Estimates for ideal, clean interfaces

ML-r2SCAN+rVV10 run on Ru2B3 (10-12)/PdCoO2 (01-15) interface finished: work of separation = 4.36 J/m²
ML-r2SCAN+rVV10 run on Ta2B (211)/RbH (110) interface (remark: this method failed a lab check: work of separation) finished: work of separation = 1.03 J/m²
ML-r2SCAN+rVV10 run on Fe3Si (110)/Mg2Si (111) interface (remark: this method failed a lab check: work of separation) finished: work of separation = 1.68 J/m²
ML-r2SCAN+rVV10 run on Ni3Ge (110)/InGaP2 (112) [zincblende (110)] interface (remark: this method failed a lab check: work of separation) finished: work of separation = 3.01 J/m²
ML-r2SCAN+rVV10 run on Nb (111)/Th (111) interface finished: work of separation = 3.07 J/m²
ML-r2SCAN+rVV10 run on DyH2 (111)/FeF2 (001) interface (remark: this method failed a lab check: work of separation) finished: work of separation = 2.2 J/m²
ML-r2SCAN+rVV10 run on RuO2 (100)/SrHg (110) interface finished: work of separation = 2.61 J/m²
ML-r2SCAN+rVV10 run on Nb3Si2 (100)/FePd (001) interface finished: work of separation = 5.41 J/m²